Estimated by a model fitted to DFT

Formula, Space group, Case, Theory, Remark, (2+/+) level relative to the valence band maximum [eV]
monoclinic HfO2, P21/c, Ba on Hf's site next to interstitial Cr, ML-hybrid DFT (HSE06), shallow levels aren't counted, 1.57